Calculated results with some random noise added

- monoclinic hafnium oxide, tungsten substitutional on hafnium neighboring an yttrium substitutional on hafnium: approximate HSE binding energy of the complex for W_Hf⁺² + Y_Hf⁻¹ → (W_Hf-Y_Hf)⁺¹ (energy released on pairing) 0.63 eV